Surrogate-model predictions

According to ML-predicted r2SCAN+rVV10, WSi2(110) [I4/mmm]/Mg(0001) [P63/mmc] has a work of separation per unit area of 2.28 J/m².